Li2Zn2Si23 in No. 223 was studied in ML-r2SCAN, quasi-harmonic to first order, where its mean linear thermal expansion coefficient at room temperature from r2SCAN equals 6 10⁻⁶/K.
Within ML-r2SCAN, MgAlB4 in No. 65 is found to have a direction-averaged coefficient of linear thermal expansion (CLTE) at room temperature of 8 10⁻⁶/K.
Al3Ga4RuSe10S8 in No. 10 was studied in ML-r2SCAN+rVV10, quasi-harmonic to first order, where its mean linear thermal expansion coefficient at room temperature from r2SCAN equals 10 10⁻⁶/K.
V3CrAl2C2 in No. 156 was studied in ML-r2SCAN, where its direction-averaged coefficient of linear thermal expansion (CLTE) at room temperature equals 7 10⁻⁶/K.
Within ML-r2SCAN, quasi-harmonic to first order, PdNi3 in No. 139 is found to have a mean linear thermal expansion coefficient at room temperature from r2SCAN of 12 10⁻⁶/K.
Within ML-r2SCAN, Ti3C2N in No. 129 is found to have a direction-averaged coefficient of linear thermal expansion (CLTE) at room temperature of 7 10⁻⁶/K.
Within ML-r2SCAN, Ni3RhSi4 in No. 11 is found to have a direction-averaged coefficient of linear thermal expansion (CLTE) at room temperature of 9 10⁻⁶/K.
Within ML-r2SCAN, quasi-harmonic to first order, YMg2BrF6 in P-1 is found to have a mean linear thermal expansion coefficient at room temperature from r2SCAN of 15 10⁻⁶/K.
Ga6Sb3Ir2Pd in No. 204 was studied in ML-r2SCAN, where its direction-averaged coefficient of linear thermal expansion (CLTE) at room temperature equals 10 10⁻⁶/K.
Fe13Ni16 in No. 217 was studied in ML-r2SCAN, quasi-harmonic to first order, where its mean linear thermal expansion coefficient at room temperature from r2SCAN equals 12 10⁻⁶/K.
Fe4TaNb3O16 in No. 3 was studied in ML-r2SCAN, quasi-harmonic to first order, where its mean linear thermal expansion coefficient at room temperature from r2SCAN equals 6 10⁻⁶/K.
Within ML-r2SCAN, quasi-harmonic to first order, Ti6C5H in No. 12 is found to have a mean linear thermal expansion coefficient at room temperature from r2SCAN of 6 10⁻⁶/K.
Within ML-r2SCAN, quasi-harmonic to first order, TeGe3P3 in No. 26 is found to have a mean linear thermal expansion coefficient at room temperature from r2SCAN of 10 10⁻⁶/K.
Nb5Sn3 in No. 140 was studied in ML-r2SCAN, where its direction-averaged coefficient of linear thermal expansion (CLTE) at room temperature equals 8 10⁻⁶/K.
Within ML-r2SCAN+U, Sr2TiBi2O7 in P21 is found to have a direction-averaged coefficient of linear thermal expansion (CLTE) at room temperature of 10 10⁻⁶/K.
CaLaTiGe4Ir3 in No. 115 was studied in ML-r2SCAN, where its direction-averaged coefficient of linear thermal expansion (CLTE) at room temperature equals 9 10⁻⁶/K.